Estimates, from a fitted model

# ML-estimated elastic stiffness constant C44 [GPa]; ML-estimated Debye temperature [K]; ML-estimated incompressibility [GPa]; ML-estimated enthalpy of formation [eV/atom]; ML-estimated highest phonon frequency [cm-1]
Ba2CuMoO6: 58 360 113 -2.43 800
HoRh2B2C: 38 352 208 -0.62 1200
Co0.93Mn0.07: 120 443 172 -0.01 280
Na2FeGa3: 28 277 47.1 -0.15 280
Ce4Pd3Bi8: 29 173 70 -0.78 160
Rb0.03K0.97: 1.8 86.9 3.29 -0.01 140
KCsCl2: 5.3 176 17.1 -2.28 140
Ca2.98Mg0.02Co1.96Al0.04Si3O12: 90 730 166 -2.92 950